# Surrogate-model predictions (not simulated directly)

Formula; Method; Interface energy [J m⁻²]
LaSi on CdSe(000-1); ML-DFT (r2SCAN); -1.65
TaIr3 on AlGaSb2(110); ML-DFT (r2SCAN); 0.96